Calculated results with some random noise added

At the approximate HSE06 hybrid DFT level, F substituting for O paired with Sc substituting for Mg (F_O–Sc_Mg) in magnesium oxide (Fm-3m) shows a transition level above valence band (+2/+1) of 6.03 eV.
According to approximate HSE06 hybrid DFT, interstitial Ni (Ni_i) diffusion in rhombohedral lithium tantalate (R3c) (2+ charge state, unpaired electrons: 2) has a migration barrier (within the (0 0 1) plane) of 1.76 eV.
According to approximate HSE06 hybrid DFT, interstitial Sb (Sb_i) diffusion in rutile tin dioxide (P42/mnm) (5+ charge state) (remark: In r2SCAN a form with the displaced host atom further from the guest, or the host further rearranged, lies up to 0.4 eV below the lowest compact form) has a migration barrier (along [0 0 1]) of 1.69 eV.
According to approximate r2SCAN meta-GGA, O-vacancy-assisted migration of O-site N in hexagonal lanthana (P-3m1) (1- charge state) (remark: At the highest saddle the closed shell isn't the lowest electronic state) has a migration barrier (within the (0 0 1) plane) of 2.33 eV.
At the approximate HSE06 hybrid DFT level, Na substituting for Cu paired with H in an interstitial position (Na_Cu–H_i) in cuprite (copper(I) oxide) shows a binding energy (positive if they attract) (Na_Cu(0) + H_i(+1) → Na_Cu–H_i(+1)) of 0.34 eV.
At the approximate HSE06 hybrid DFT level, Ti substituting for Hf paired with a vacancy on the Hf sublattice (Ti_Hf–V_Hf) in monoclinic hafnia (remark: the host may rearrange around Ti_Hf–v_Hf(0); Ti_Hf–v_Hf can rearrange into a lower defect; the host may rearrange around v_Hf(0)) shows a binding energy (positive if they attract) (Ti_Hf(0) + v_Hf(0) → Ti_Hf–v_Hf(0)) of 0.67 eV.
According to approximate HSE06 hybrid DFT, Sn substituting for In paired with a vacancy on the In sublattice (Sn_In–V_In) in bixbyite indium(III) oxide (Ia-3) has a binding energy (positive if they attract) (between neutral defects) of 1.25 eV.
According to approximate HSE06 hybrid DFT, Ga substituting for Zn paired with Na substituting for Zn (Ga_Zn–Na_Zn) in B4 zinc oxide (remark: a level of Na_Zn may be missing) has a binding energy (positive if they attract) (between neutral defects) of 2.69 eV.
At the approximate r2SCAN meta-GGA level, interstitial La (La_i) diffusion in monoclinic zirconium dioxide (P21/c) (3+ charge state) shows a migration barrier (along [1 -1 0]) of 2.29 eV.
According to approximate HSE06 hybrid DFT, N on O's site next to a vacancy of O in HfZrO4 (Pc) (an ordered alloy) (remark: a level of N_O–v_O may be missing) has a binding energy (positive if they attract) (N_O(-1) + v_O(+1) → N_O–v_O(0)) of 0.14 eV.
According to approximate HSE06 hybrid DFT, B on Ga's site next to Si on Ga's site in zinc-blende GaAs (F-43m) has a binding energy (positive if they attract) (B_Ga(0) + Si_Ga(+1) → B_Ga–Si_Ga(+1)) of 0.32 eV.
According to approximate HSE06 hybrid DFT, Al substituting for Ti paired with Mg substituting for Ti (Al_Ti–Mg_Ti) in antiferrodistortive STO (remark: sensitive to the host's soft mode; the perfect host can distort, which the reference lacks; the host may rearrange around Al_Ti–Mg_Ti(0)) has a transition level above valence band (0/-1) of 1.04 eV.
At the approximate r2SCAN meta-GGA level, interstitial S (S_i) diffusion in zinc blende aluminum arsenide (F-43m) (2- charge state) shows a migration barrier (in all three dimensions) of 1.54 eV.
At the approximate HSE06 hybrid DFT level, O on P's site next to Zn on Ga's site in zinc-blende GaP (F-43m) shows a binding energy (positive if they attract) (O_P(+1) + Zn_Ga(-1) → O_P–Zn_Ga(0)) of 0.99 eV.
At the approximate HSE06 hybrid DFT level, Sn on C's site next to a vacancy of C in C (Fd-3m) shows a transition level below conduction band (+1/0) of 4.15 eV.
At the approximate HSE06 hybrid DFT level, As substituting for N paired with Sc substituting for Ga (As_N–Sc_Ga) in wurtzite gallium nitride shows a transition level above valence band (+1/0) of 0.55 eV.
At the approximate r2SCAN meta-GGA level, interstitial P (P_i) diffusion in bulk 2H-tungsten diselenide (P63/mmc) (1+ charge state) (remark: r2SCAN's barrier changed by +0.12 eV from the smaller supercell to the larger, so it may not be converged in the cell's size; At the lowest form or the saddle a carrier is only weakly bound, and spreads over much of the supercell) shows a migration barrier (within the (0 0 1) plane) of 1.51 eV.
According to approximate HSE06 hybrid DFT, O on F's site next to a vacancy of Ca in CaF2 (Fm-3m) (remark: the host may rearrange around O_F–v_Ca(-1); O_F–v_Ca can rearrange into a lower defect) has a transition level above valence band (-1/-2) of 3.98 eV.
According to approximate HSE06 hybrid DFT, interstitial Co (Co_i) diffusion in zinc blende indium phosphide (F-43m) (1+ charge state, unpaired electrons: 2) (remark: The search reached its limit of time before it had tried every likely hop, so a lower path is likelier than usual) has a migration barrier (in all three dimensions) of 1.11 eV.
At the approximate HSE06 hybrid DFT level, B on Si's site next to F on O's site in HfSiO4 (I41/amd) shows a binding energy (positive if they attract) (B_Si(0) + F_O(+1) → B_Si–F_O(+1)) of 1.25 eV.
At the approximate HSE06 hybrid DFT level, N on C's site next to O on C's site in 3C-SiC (F-43m) shows a binding energy (positive if they attract) (N_C(+1) + O_C(+2) → N_C–O_C(+3)) of -0.93 eV.
According to approximate r2SCAN meta-GGA, interstitial H (H_i) diffusion in diamond-cubic silicon (Fd-3m) (1- charge state) has a migration barrier (in all three dimensions) of 0.33 eV.
At the approximate HSE06 hybrid DFT level, Al on Si's site next to C on Si's site in α-quartz SiO2 (P3221) shows a binding energy (positive if they attract) (Al_Si(-1) + C_Si(0) → Al_Si–C_Si(-1)) of 0.27 eV.
At the approximate HSE06 hybrid DFT level, N substituting for O paired with N substituting for O (N_O–N_O) in C-type scandia (remark: the host may rearrange around N_O–N_O(+4)) shows a binding energy (positive if they attract) (N_O(+2) + N_O(+2) → N_O–N_O(+4)) of 3 eV.
At the approximate HSE06 hybrid DFT level, a vacancy of Mo next to interstitial H in 2H-MoS2 (P63/mmc) shows a binding energy (positive if they attract) (between neutral defects) of 2.49 eV.
At the approximate HSE06 hybrid DFT level, Cl substituting for O paired with N substituting for O (Cl_O–N_O) in sapphire (aluminum oxide) (remark: Cl_O–N_O(+4) may not be converged; the host may rearrange around Cl_O–N_O(+4); N_O(+4) may not be converged) shows a binding energy (positive if they attract) (Fermi level at the valence band's top) of -0.56 eV.
At the approximate HSE06 hybrid DFT level, S on O's site next to interstitial Li in β-Ga2O3 (C2/m) shows a transition level above valence band (+3/+1) of 1.18 eV.
According to approximate HSE06 hybrid DFT, Al on Ga's site next to N on O's site in InGaZnO4 (P2/m) (an ordered alloy) (remark: Al_Ga–N_O(+4) has rearranged away from the named sites; Al_Ga–N_O(+4) may not be converged) has a transition level above valence band (+4/+2) of 1.01 eV.
At the approximate r2SCAN meta-GGA level, interstitial Mn (Mn_i) diffusion in diamond-cubic germanium (Fd-3m) (1+ charge state, unpaired electrons: 4) (remark: At the lowest form or the saddle a carrier is only weakly bound, and spreads over much of the supercell) shows a migration barrier (in all three dimensions) of 0.14 eV.
According to approximate HSE06 hybrid DFT, Ti substituting for Al paired with Zn substituting for Al (Ti_Al–Zn_Al) in 2H-aluminum nitride has a transition level above valence band (+1/0) of 0.43 eV.
At the approximate r2SCAN meta-GGA level, O-vacancy-assisted migration of O-site N in tetragonal tin monoxide (P4/nmm) (1+ charge state) shows a migration barrier (within the (0 0 1) plane) of 1.71 eV.
According to approximate r2SCAN meta-GGA, interstitial Si (Si_i) diffusion in zinc blende ZnS (F-43m) (4+ charge state) (remark: In r2SCAN a form with the displaced host atom further from the guest, or the host further rearranged, lies up to 0.5 eV below the lowest compact form) has a migration barrier (in all three dimensions) of 2.67 eV.